- LuFe2O4 (Pm), Fe diffusion via vacancies, ion charge: 2, path: the easiest: ML-r²SCAN+U on a learned potential's paths migration barrier 1.15 eV